{"compound": "VPt2 on 6H-SiC (000-1)", "method": "ML-r2SCAN with HSE06 band edges", "remark": "this method failed a lab check", "E_c − E_F at the interface [eV]": 0.89}
{"compound": "ScGa on ZnSe (110)", "method": "ML-r2SCAN with HSE06 band edges", "remark": "this method failed a lab check", "E_c − E_F at the interface [eV]": 0.41}
{"compound": "NiSb2 on N-terminated diamond (001)", "method": "ML-r2SCAN with HSE06 band edges", "remark": "this method failed a lab check", "E_c − E_F at the interface [eV]": 3.23}
{"compound": "YSn3 on SiGe (110)", "method": "ML-r2SCAN with HSE06 band edges", "remark": "this method failed a lab check", "E_c − E_F at the interface [eV]": 0.73}
{"compound": "Zr2Ga on Si(110), with segregated Au", "method": "ML-r2SCAN with HSE06 band edges", "remark": "this method failed a lab check", "E_c − E_F at the interface [eV]": 0.38}
{"compound": "Ni2Ge on Si (110)", "method": "ML-r2SCAN with HSE06 band edges", "remark": "this method failed a lab check", "E_c − E_F at the interface [eV]": 0.48}
{"compound": "TiSb2 on Ga2AsSb (110)", "method": "ML-r2SCAN with HSE06 band edges", "remark": "this method failed a lab check", "E_c − E_F at the interface [eV]": 0.13}
{"compound": "Pt on SiGe(001)", "method": "ML-r2SCAN with HSE06 band edges", "remark": "this method failed a lab check", "E_c − E_F at the interface [eV]": 0.82}
{"compound": "Nb4N5 on GaN(000-1)", "method": "ML-r2SCAN with HSE06 band edges", "remark": "this method failed a lab check", "E_c − E_F at the interface [eV]": 1.05}
{"compound": "ZrIr2 on ZnO (0001)", "method": "ML-r2SCAN with HSE06 band edges", "remark": "this method failed a lab check", "E_c − E_F at the interface [eV]": -0.75}
{"compound": "Ti5Te4 on AlGaN2 (0001)", "method": "ML-r2SCAN with HSE06 band edges", "remark": "this method failed a lab check", "E_c − E_F at the interface [eV]": 0.77}
{"compound": "AuPb2 on ZnTe (110)", "method": "ML-r2SCAN with HSE06 band edges", "remark": "this method failed a lab check", "E_c − E_F at the interface [eV]": 1.24}
{"compound": "V2C on Si (110), with segregated Sn", "method": "ML-r2SCAN with HSE06 band edges", "remark": "this method failed a lab check", "E_c − E_F at the interface [eV]": 0.42}
{"compound": "Ni3Si on Cd2SeTe (001)", "method": "ML-r2SCAN with HSE06 band edges", "remark": "this method failed a lab check", "E_c − E_F at the interface [eV]": 0.12}
{"compound": "RuO2 on N-terminated diamond (001)", "method": "ML-r2SCAN with HSE06 band edges", "remark": "this method failed a lab check", "E_c − E_F at the interface [eV]": 3.41}
{"compound": "Nb3Ga2 on 4H-SiC(000-1)", "method": "ML-r2SCAN with HSE06 band edges", "remark": "this method failed a lab check", "E_c − E_F at the interface [eV]": 1.66}
{"compound": "ReO3 on diamond(001)", "method": "ML-r2SCAN with HSE06 band edges", "remark": "this method failed a lab check", "E_c − E_F at the interface [eV]": 3.84}
{"compound": "NbIr on InGaAs2 (110)", "method": "ML-r2SCAN with HSE06 band edges", "remark": "this method failed a lab check", "E_c − E_F at the interface [eV]": -0.13}
{"compound": "PdSn on H-terminated diamond (111)", "method": "ML-r2SCAN with HSE06 band edges", "remark": "this method failed a lab check", "E_c − E_F at the interface [eV]": 4.79}
{"compound": "Co2Si on H-terminated diamond (001)", "method": "ML-r2SCAN with HSE06 band edges", "remark": "this method failed a lab check", "E_c − E_F at the interface [eV]": 4.91}
{"compound": "Ti3Cu4 on Cd2SeTe (001)", "method": "ML-r2SCAN with HSE06 band edges", "remark": "this method failed a lab check", "E_c − E_F at the interface [eV]": -0.07}
{"compound": "Rh2Si on GaN (0001)", "method": "ML-r2SCAN with HSE06 band edges", "remark": "this method failed a lab check", "E_c − E_F at the interface [eV]": 1.22}
{"compound": "Pd2As on AlSb (001)", "method": "ML-r2SCAN with HSE06 band edges", "remark": "this method failed a lab check", "E_c − E_F at the interface [eV]": 0.98}
{"compound": "ZrRh3 on GaAs (001)", "method": "ML-r2SCAN with HSE06 band edges", "remark": "this method failed a lab check", "E_c − E_F at the interface [eV]": 0.57}
{"compound": "AuIn2 on F-terminated diamond (111)", "method": "ML-r2SCAN with HSE06 band edges", "remark": "this method failed a lab check", "E_c − E_F at the interface [eV]": 0.65}
{"compound": "Sc3In on InAlP2 (110)", "method": "ML-r2SCAN with HSE06 band edges", "remark": "this method failed a lab check", "E_c − E_F at the interface [eV]": 0.84}
{"compound": "ZrPt3 on ZnO (000-1)", "method": "ML-r2SCAN with HSE06 band edges", "remark": "this method failed a lab check", "E_c − E_F at the interface [eV]": 0.50}
{"compound": "ErAu on 6H-SiC(0001)", "method": "ML-r2SCAN with HSE06 band edges", "remark": "this method failed a lab check; 4f levels left out", "E_c − E_F at the interface [eV]": 1.22}
{"compound": "RhSn2 on ZnO(000-1)", "method": "ML-r2SCAN with HSE06 band edges", "remark": "this method failed a lab check", "E_c − E_F at the interface [eV]": 0.46}
{"compound": "Nb5Si3 on β-Ga2O3 (-201)", "method": "ML-r2SCAN with HSE06 band edges", "remark": "this method failed a lab check", "E_c − E_F at the interface [eV]": 0.00}
{"compound": "Hf2Pd on H-terminated diamond(001)", "method": "ML-r2SCAN with HSE06 band edges", "remark": "this method failed a lab check", "E_c − E_F at the interface [eV]": 4.72}
{"compound": "MoNi4 on SiGe (110)", "method": "ML-r2SCAN with HSE06 band edges", "remark": "this method failed a lab check", "E_c − E_F at the interface [eV]": 0.71}